| Compound | Space group | System | Method | Remark | Result |
|---|---|---|---|---|---|
| BiTi6Hf | Amm2, orthorhombic | - | ML-DFT (r2SCAN) | - | bulk modulus B 102 GPa |
| C8H19SbBr2N2 | P213, cubic | - | ML-hybrid DFT (HSE06) | - | predicted band gap E_g 4.7 eV |
| Ag17Te83 glass | - | - | ML-r2SCAN+rVV10 | a learned potential made the glass | elastic modulus 27 GPa |
| FeHfTaO6 | P42nm | (100) surface, from the bulk band edges | ML-r2SCAN+U | - | IP 8.1 eV |
| 72.6ZrO2·22.3K2O·5.1Nb2O5 glass | - | - | ML-DFT (r2SCAN) | a learned potential made the glass | zero-frequency dielectric constant 16 |
| FeTe3IrPb2O12 | P21/c, monoclinic | - | ML-r2SCAN+U and HSE06 | - | static dielectric constant 23 |
| HfCu4O4 | P21, monoclinic | - | ML-r2SCANh | - | static dielectric constant 11 |
| AgAlO2 | R-3m | Sm on Ag's site | ML-hybrid DFT (HSE06) | further charges may be stable; 4f levels left out | E(+/0) - E_VBM 2.5 eV |
| antifluorite Li2O | - | neutral V(Li), lithium-rich environment | ML-r2SCAN+rVV10 | - | defect formation enthalpy ΔH_f 4.1 eV |
| OsBa2O3N | Cmcm, orthorhombic | - | ML-r2SCAN, quasi-harmonic to first order | - | r2SCAN-calculated average linear thermal expansivity at T = 300 K 9 10⁻⁶/K |
| Al4As6O21 | P-62c, hexagonal | V(Al), at the defect's most favorable μ limit | ML-r2SCAN with HSE06 band edges | further charges may be stable | defect formation enthalpy with the Fermi energy at midgap 5.1 eV |
| Si0.46875Ge0.53125/GaAs0.8125P0.1875 heterojunction on Si(001) | - | - | ML-HSE06+SOC | this method failed a lab check | E_v(first layer) - E_v(second layer) 0.2 eV |
| InCl3 | R-3c | - | ML-DFT (r2SCAN) | - | bulk modulus B 20 GPa |
| Al0.625Ga0.375As0.125P0.875/ZnS0.125Se0.8125Te0.0625 heterojunction on GaAs(110) | - | - | ML-HSE06+SOC | this method failed a lab check | E_v(first layer) - E_v(second layer) 0.3 eV |
| Ge8As9Te73S10 glass | - | - | ML-r2SCAN+D3 | a learned potential made the glass | energy of formation 0.1 eV/atom |
| Sm3C4Te4 | Immm | - | ML-DFT (r2SCAN) | - | room-temperature resistivity 38 uOhm cm |
| fcc Co | - | neutral V(Co), cobalt-rich environment | ML-DFT (r2SCAN) | - | defect formation enthalpy ΔH_f 1.9 eV |
| MnCuSeF | C2/c | - | ML-hybrid DFT (HSE06) | - | high-frequency dielectric constant ε_∞ 5.8 |
| monolayer ZrNCl on Zn(0001) | - | - | ML-r2SCAN+rVV10 with HSE06 band edges | this method failed a lab check | n-type Schottky barrier 0.2 eV |
| AlTi3B2 | P63/mmc, hexagonal | Al interstitial migration, path: the easiest | ML-r2SCAN on a learned potential's paths | - | migration barrier 0.2 eV |
| GaNi4Si3 | Pm, monoclinic | - | ML-DFT (r2SCAN) | - | predicted band gap E_g 0.0 eV |
| Cu2ZnSiTeS3 | Cm | Ni on Zn's site | ML-hybrid DFT (HSE06) | further charges may be stable | acceptor ionization energy (0/-) 0.9 eV |
| Sr0.54Zr0.46O1.117N0.229 glass | - | - | ML-DFT (r2SCAN) | a learned potential made the glass | zero-frequency dielectric constant 17 |
| Sn2InMg9 | P4/mmm, tetragonal | - | ML-r2SCAN+rVV10 | - | predicted band gap E_g 0.0 eV |
| amorphous Ta0.9Hf0.1O2.45 deposited on Ge7Sn | - | - | ML-r2SCAN with hybrid band edges | a learned potential made the glass; this method failed a lab check | conduction band discontinuity (insulator relative to the semiconductor) 2.0 eV |
| monolayer WS2 contacted by Sb(0001) | - | - | ML-r2SCAN+rVV10 | - | ideal work of separation (unrelaxed) 0.3 J m-2 |
| HfTi3Ge4 | Pm-3m | - | ML-DFT (r2SCAN) | - | formation energy -0.6 eV/atom |
| amorphous Si78Zr22 oxynitride with 42% N | - | - | ML-DFT (r2SCAN) | a learned potential made the glass | zero-frequency dielectric constant 9 |
| amorphous Mg0.29Ge0.29Ta0.22Al0.2O1.5N0.15 | - | - | ML-DFT (r2SCAN) | a learned potential made the glass | energy of formation -2.6 eV/atom |
| V2Ni2CaO8 | R-3, rhombohedral | - | ML-r2SCAN+U | - | effective hole mass 4 m_e |
| Ba2SnO4(001) (I4/mmm) on TaN(100) (Fm-3m) | - | - | ML-r2SCAN+rVV10 | this method failed a lab check | W_sep 1.0 J m-2 |
| CdAsP | I212121, orthorhombic | - | ML-r2SCAN+rVV10 | - | average linear thermal expansion coefficient at 300 K 8 10⁻⁶/K |